Machine-learning estimates, not calculations

Task: estimate the surrogate HSE06 result for Si at the Hf position adjacent to Mn at the Hf position in m-hafnium oxide.
Answer: E_bind (isolated defects minus complex) for Fermi energy at mid-gap 0.53 eV

Q: What does ML-estimated HSE06 give for a N vacancy adjacent to Si at the Ga position in wurtzite gallium nitride (P6_3mc)?
A: The E_bind (isolated defects minus complex) for (Si_Ga-V_N)^+4 from Si_Ga^+1 + V_N^+3 is -1.58 eV.

Task: estimate the surrogate HSE06 result for interstitial vanadium adjacent to interstitial C in diamond cubic silicon.
Answer: E_bind (isolated defects minus complex) for neutral pair from neutral constituents 2.29 eV

Q: What does estimated HSE06 give for Y at the Al position adjacent to B at the Al position in corundum (alumina)?
A: The E_bind (isolated defects minus complex) for neutral pair from neutral constituents is 0.43 eV.